These calculated values have been blurred a little, so none is exact

Crystal & Space group & Case & Functional & Remark & Result \\
\hline
HfO2 (hafnium oxide) & Pca21 & Sr_Hf-Ti_Hf & approximate HSE06 & - & transition level below conduction band (-3/-4) 0.94 eV \\
wurtzite GaN & P63mc & Ga_i defect & approximate HSE06 & - & transition level below conduction band (+2/+1) 1.33 eV \\
baddeleyite (ZrO2) & - & Si_Zr-Sr_Zr & approximate HSE06 & the host may rearrange around Si_Zr–Sr_Zr(0) & transition level below conduction band (0/-2) 3.66 eV \\